Estimated by a model fitted to DFT

[surrogate r2SCAN+rVV10] TaP(001)/VB(010): work of separation = 5.23 J/m²